Rough figures, taken from calculations and perturbed at random.

With exchange and correlation described by approximate r2SCAN, the segregation energy (from the interior of Si) for Cu in an interfacial interstitial site of the Si-on-Si₀.₇₅Ge₀.₂₅(001) heterostructure (1.66×10¹⁴ per cm²) (remark: the alloy is an ordered stand-in) is about -0.04 eV.
Our approximate HSE06 estimate of the segregation energy (from the interior of GaN) for interstitial Cu at the In₀.₂₅Ga₀.₇₅N/GaN(0001) interface (2.85×10¹⁴ per cm²) is about -0.44 eV.
At the approximate r2SCAN level, the segregation energy (from the interior of Si) for an interstitial Cu atom at the Si₀.₇₅Ge₀.₂₅-on-Si(110) interface (1.19×10¹⁴ per cm²) (remark: the alloy is an ordered stand-in) is about -0.1 eV.
Approximate r2SCAN puts the segregation energy (from the interior of AlAs) for the Sn-on-Al or Sn-on-Ga substitutional defect at the interface of AlAs on (001) GaAs (1.56×10¹⁴ per cm²) at 0.0 eV.
With exchange and correlation described by approximate HSE06, the segregation energy (from the interior of In0.25Ga0.75N) for the B-on-Ga or B-on-In substitutional defect at the interface of In₀.₂₅Ga₀.₇₅N on (0001) GaN (2.85×10¹⁴ per cm²) is -0.14 eV.
[approximate r2SCAN] The segregation energy (from the interior of Si) for the Si₀.₇₅Ge₀.₂₅/Si(001) heterostructure with an interfacial Ge or Si atom replaced by C (1.69×10¹⁴ per cm²) (remark: the alloy is an ordered stand-in) is about -0.02 eV.
Applied to F as an interstitial at the interface of Si0.5Ge0.5 on Si(111) (0.65×10¹⁴ per cm²) (remark: the alloy is an ordered stand-in), approximate r2SCAN gives the segregation energy (from the interior of Si0.5Ge0.5) as about 0.07 eV.
Going by approximate r2SCAN, the segregation energy (from the interior of In0.25Ga0.75As) for Sb substituting for As at the In₀.₂₅Ga₀.₇₅As/GaAs(001) heterointerface (1.56×10¹⁴ per cm²) should be -0.08 eV.
